Machine-learning estimates, not calculations

| crystal | symmetry | system | method | remark | result |
|---|---|---|---|---|---|
| rutile TiO2 | - | Cl_O-H_i complex | surrogate HSE06 | - | complex binding energy, Cl_O(+1) + H_i(+1) → Cl_O–H_i(+2) 0.05 eV |
| Si | Fd-3m | Y migration by the vacancy mechanism, diamond-cubic, on Si's site, paired with a vacancy of Si, charge +1 | estimated r2SCAN | - | rate-limiting migration barrier 2.44 eV |
| Hf0.5Zr0.5O2 in hafnia's polar orthorhombic form, with Hf and Zr in alternate (001) planes | - | Al_Hf-Fe_Zr pair | estimated HSE06 | - | binding energy associated with Al_Hf(-1) + Fe_Zr(-3) → Al_Hf–Fe_Zr(-4) -0.15 eV |
| rhombohedral LaAlO3 | - | nearest-neighbour configuration of substitutional Mg on the Al site and the W_Al substitutional defect | estimated HSE06 | - | charge-conserving binding energy for Mg_Al(-1) + W_Al(+3) → Mg_Al–W_Al(+2) 0.53 eV |
| α-Al2O3 | R-3c | Te in place of one O atom paired with a Li interstitial | ML-HSE06 | shallow levels aren't counted | ε(+3/+2) measured down from the conduction band edge 6.71 eV |
| rutile GeO2 | - | single B atom replacing Ge immediately neighbouring Mg at a site normally held by Ge | ML-estimated HSE06 | - | energy lowering upon pairing, B_Ge(-1) + Mg_Ge(-1) → B_Ge–Mg_Ge(-2) 0.37 eV |
| monoclinic ZrO2 | - | Cu substituting for Zr paired with a La_Zr substitution | estimated HSE06 | - | binding energy at E_F = mid-gap 0.22 eV |
| zinc-blende GaP | - | complex of Cu at an interstitial site and interstitial Cu at nearest-neighbour separation | ML-HSE06 | shallow levels aren't counted | thermodynamic +2/0 level above the valence band 1.37 eV |
| ZnS | F-43m | W migration by the vacancy mechanism, zinc-blende, on Zn's site, paired with a vacancy of Zn, charge -3 | estimated HSE06 | - | diffusion barrier 1.71 eV |
| YOF | - | vacancy-mediated Lu_Y (V_Y partner) in charge state -3, rhombohedral | surrogate r2SCAN | - | long-range migration barrier 3.2 eV |
| zinc-blende SiGe | F-43m | In substituting for Ge paired with La on the Ge site, an ordered alloy | ML-estimated HSE06 | - | binding energy (positive if they attract) (In_Ge(-1) + La_Ge(+1) → In_Ge–La_Ge(0)) 0.49 eV |
| wurtzite GaN | P63mc | complex of I on the N site and a Be_i interstitial | ML-estimated HSE06 | shallow levels aren't counted | +2/0 charge-state transition energy above the VBM 3.07 eV |
| InGaZnO4 | P2/m | first-neighbour pair formed by a single Ba atom replacing In and B substituting for Ga, an ordered alloy | ML-estimated HSE06 | shallow levels aren't counted | transition level for +1/0 relative to the VBM 0.56 eV |
| bixbyite Y2O3 | - | F on O's site next to interstitial Cu | ML-HSE06 | - | neutral-state association energy 1.25 eV |
| sinoite (Si2N2O) | - | F_i defect adjacent to substitutional Ga on the O site | estimated HSE06 | - | reaction energy gain for Ga_O(0) + F_i(-1) → Ga_O–F_i(-1) 1.51 eV |
| CaF2 | Fm-3m | -2 state of substitutional Be on the Ca sublattice diffusing with a Ca vacancy, fluorite-type | ML-predicted r2SCAN | - | long-range migration barrier 1.49 eV |